compound & theory & remark & electron Schottky barrier [eV] \\
\hline
interface between PtTe and c-BN (001) & ML-r2SCAN with HSE06 band edges & this method failed a lab check & 3.4 \\
interface between Pt₇Cu and 4H-SiC (0001̄) & ML-r2SCAN with HSE06 band edges & this method failed a lab check & 1.0 \\
interface between ZrCu₅ and 4H-SiC (0001) & ML-r2SCAN with HSE06 band edges & this method failed a lab check & 1.4 \\
interface between BaSi and Ga₂AsSb (001) & ML-r2SCAN with HSE06 band edges & this method failed a lab check & 0.0 \\
HfGa2 on F-terminated diamond(001) & ML-r2SCAN with HSE06 band edges & this method failed a lab check & 0.7 \\
interface between RuGa and AlGaN₂ (0001̄) & ML-r2SCAN with HSE06 band edges & this method failed a lab check & 2.4 \\
interface between HfPd₃ and GaAs (100) & ML-r2SCAN with HSE06 band edges & this method failed a lab check & 0.7 \\
interface between CuSe₂ and 6H-SiC (0001) & ML-r2SCAN with HSE06 band edges & this method failed a lab check & 0.5 \\